Estimates for ideal, clean interfaces

Within estimated r2SCAN+rVV10, the interface between Al(111) and Ga₂O₃(100) (β-gallia structure) (remark: this method failed a lab check: a work of adhesion's change between two substrates) is found to have an interface separation energy of 0.81 J/m2.

Within estimated r2SCAN+rVV10, Cu₃Al(100) [Pmmn] covered by TaAs(001) [I4₁md] is found to have a work of separation per unit area of 4.14 J/m2.

Within estimated r2SCAN+rVV10, MgH₂(110) [P4₂/mnm] covered by BN(110) [F4̄3m] is found to have a work of separation per unit area of 1.61 J/m2.

Within estimated r2SCAN+rVV10, NiSi₃P₄(102) [I4̄2m] covered by YNi₂(110) [Fd3̄m] (remark: this method failed a lab check: work of separation) is found to have a work of separation per unit area of 3.3 J/m2.

Within estimated r2SCAN+rVV10, I4/mmm Sr4As2O(001) on P21 HfZrO4(001) [ferroelectric hafnia (100)] is found to have a work of separation per unit area of 1.28 J/m2.

Within estimated r2SCAN+rVV10, Fm-3m La(110) on Im-3m Na(110) is found to have a work of separation per unit area of 0.85 J/m2.

Ba₂ZnSb₂(010) [Ibam] covered by Ni₃Ge(100) [Pm3̄m] was studied in estimated r2SCAN+rVV10 (remark: this method failed a lab check: work of separation), where its work of separation per unit area equals 2.08 J/m2.

KYS₂(101̄4) [R3̄m] covered by Fe(110) [Im3̄m] was studied in estimated r2SCAN+rVV10 (remark: this method failed a lab check: work of separation), where its work of separation per unit area equals 1.07 J/m2.

Within estimated r2SCAN+rVV10, Pbam Y4C5(100) on Cmce LaOS(110) (remark: this method failed a lab check: work of separation) is found to have a work of separation per unit area of 1.92 J/m2.

P4/mmm MnGa(001) on I4/m Nb4N5(100) was studied in estimated r2SCAN+rVV10, where its work of separation per unit area equals 2.95 J/m2.

Ta₄AlC₃(0001) [P6₃/mmc] covered by YB₆(111) [Pm3̄m] was studied in estimated r2SCAN+rVV10, where its work of separation per unit area equals 3.5 J/m2.

P4/nmm ZrSiSe(001) on Cmcm ZrSi2(001) was studied in estimated r2SCAN+rVV10, where its work of separation per unit area equals 0.87 J/m2.

P42/mnm ZnF2(110) on P42/mnm SnO2(101) was studied in estimated r2SCAN+rVV10, where its work of separation per unit area equals 1.76 J/m2.

Within estimated r2SCAN+rVV10, Pm-3m NbO(100) on Fm-3m Fe3Al(111) is found to have a work of separation per unit area of 3.82 J/m2.

the interface between Cu(001) and LiTaO₃(112̄0) (lithium niobate type) was studied in estimated r2SCAN+rVV10 (remark: this method failed a lab check: a work of adhesion's change between two substrates), where its interface separation energy equals 0.97 J/m2.

La₄O₄Se₃(100) [Amm2] covered by BaNb₄O₆(001) [P4/mmm] was studied in estimated r2SCAN+rVV10 (remark: this method failed a lab check: work of separation), where its work of separation per unit area equals 1.3 J/m2.

I4/mmm TiAl3(001) on I4/mcm Mo2B(211) was studied in estimated r2SCAN+rVV10, where its work of separation per unit area equals 4.2 J/m2.

Within estimated r2SCAN+rVV10, CdTe(110) [F4̄3m] covered by Cu(110) [Fm3̄m] (remark: this method failed a lab check: work of separation) is found to have a work of separation per unit area of 1.24 J/m2.

Within estimated r2SCAN+rVV10, Ibam Na3AgO2(001) on Fm-3m MgSe(100) is found to have a work of separation per unit area of 0.48 J/m2.

the interface between TiAl(101) and BiOCl(001) (matlockite type) was studied in estimated r2SCAN+rVV10 (remark: this method failed a lab check: a work of adhesion's change between two substrates), where its interface separation energy equals 0.57 J/m2.

SnF₃(100) [Fm3̄m] covered by Ba₃P₄(110) [Fdd2] was studied in estimated r2SCAN+rVV10, where its work of separation per unit area equals 0.97 J/m2.

Gd₃BiO₃(100) [C2/m] covered by LaCuO₂(011̄2) [R3̄m] was studied in estimated r2SCAN+rVV10, where its work of separation per unit area equals 1.28 J/m2.

Al(111) on La-ended La2SiO5(010) (X1 oxyorthosilicate structure) was studied in estimated r2SCAN+rVV10 (remark: this method failed a lab check: a work of adhesion's change between two substrates), where its interface separation energy equals 1.32 J/m2.

TaON(100) [P2₁/c] covered by NaMgF₃(010) [Pnma] was studied in estimated r2SCAN+rVV10, where its work of separation per unit area equals 1.86 J/m2.